Machine-learning estimates, not calculations

1. 4H-silicon carbide in P63mc, #186, vacancy-assisted diffusion of substitutional Zn on Si sites, net charge -4: ML-predicted DFT-r2SCAN migration barrier 3.49 eV
2. monoclinic hafnium oxide in P21/c, #14, complex of a Ta atom occupying a Hf lattice site and a Be atom occupying a Hf lattice site: ML-DFT-HSE06 (remark: shallow levels aren't counted) transition level ε(2+/1+) measured from the VBM 0.51 eV